Output of a DFT surrogate for known or invented materials (not first-principles results).

With ML-r²SCAN, we obtain for MgPd7Co2 [I4/mmm] an elastic constant (C66) of 65 GPa.

Calculations on Pr$_3$ScSb$_4$ [Cmmm, #65] with ML-r2SCAN+rVV10 yield an elastic constant (C66) of 26 GPa.